Predictions of a model fitted to DFT (not first-principles results)

crystal; space group; method; g(E_F) [per eV per atom]
copper monotelluride (CuTe); R3̄m; ML-r2SCAN+rVV10; 0.539